ML-r2SCAN gives Na3ScNp2S6 in C2/m, no. 12 an effective mass (holes) of 1.8 mₑ.